Estimated by a model fitted to DFT

Calculations on P42/nmc HfO2(101) deposited on P-31m InSiTe3(0001) with ML-predicted r2SCAN+rVV10 yield a W_sep of 0.33 J/m².